Estimates, from a fitted model

Table. ML-estimated elastic stiffness c_12 [gigapascals].
AgSe | 36.7
YSi12 | 52
LiBr0.05Cl0.95 | 22.0
YbZn3 | 35.0
Rh0.95Fe0.05 | 179
V0.76Mo0.24O2 | 151
O4SiSn | 65
Ca2.99Mg0.01Fe1.9Al0.1Si3O12 | 89
B2ErPt2 | 140
AgPbReO6 | 77
CCl7La | 12.5
Fe0.46Co0.54O2 | 80
F (space group I4_1/amd) | 3.72
I6Rb2Se | 11.6
Mg3Al8FeSn6 | 42.2
Mn0.98Mg0.01Ca0.008Sr0.002CO3 | 95
Zn0.05Fe0.95F2 | 90
Cu0.9977Cl0.0023 | 123
LaNaO2 | 63
Cr2F30Rb12Si3 | 17.9
Ti0.29V0.71 | 112
B3Mo5 | 172
Ca1.89Y0.3F1.11 (space group Fm-3m) | 22.4
SmTa2 | 73
IrAg | 170
TiW2 | 184
AgF3Mn | 64
AlMoSi | 113
TaAlS4 (space group I-4) | 7.1
Cs1.4Rb0.6 | 2.29
LuB2Rh2N | 183